Estimates, from a fitted model

Columns: ML-estimated shear modulus G [GPa]; ML-estimated highest phonon frequency ω_max [THz]; ML-estimated formation enthalpy [eV/atom]; ML-estimated incompressibility [GPa]; ML-estimated melting point T_m [K]
NdB2Pd2C: 66 34 -0.55 176 1916
DyGeCo: 61 7.6 -0.71 111 1741
CaMg₂Co₉: 51 9.8 -0.05 111 1337
Cr2NbVO8: 77 27 -2.5 118 1934
Sr₀.₉₆Ba₀.₀₄O (Fm3̄m, cubic): 56 8.7 -3.1 90 2601
WTiV: 66 9.7 -0.07 191 2138
Li3Si2: 29 15 -0.24 40.6 1060
Zn₂Ge: 36 5.6 -0.04 71 789